| formula | space group | functional | result |
|---|---|---|---|
| C22H18O8Mn | C2 | ML-r²SCAN+rVV10 shifted to the HSE06 gap | n(0) 1.75 |
| Fe2HgO4 | C2/m | ML-r²SCAN shifted to the HSE06 gap | Abbe number 12.4 |